Surrogate-model predictions

crystal & space group & system & method & result \\
\hline
GaN & - & substitutional arsenic impurity at the nitrogen site paired with a substitutional copper impurity at the gallium site & estimated HSE & binding energy (positive if they attract) (between neutral defects) 1.66 eV \\
monoclinic HfO$_{2}$ & P2$_{1}$/c & substitutional silver impurity at the hafnium site paired with a substitutional titanium impurity at the hafnium site & ML-predicted HSE & binding energy (positive if they attract) (Ag_Hf(-3) + Ti_Hf(-1) → Ag_Hf–Ti_Hf(-4)) -0.41 eV \\
α-Al$_{2}$O$_{3}$ & R-3c & substitutional fluorine impurity at the oxygen site paired with a substitutional molybdenum impurity at the aluminum site & surrogate HSE & binding energy (positive if they attract) (Fermi level at the valence band's top) -1.32 eV \\
4H-SiC & P6$_{3}$mc & substitutional copper impurity at the carbon site paired with a substitutional phosphorus impurity at the silicon site & ML-HSE & binding energy (positive if they attract) (Cu_C(-1) + P_Si(+1) → Cu_C–P_Si(0)) 1.59 eV \\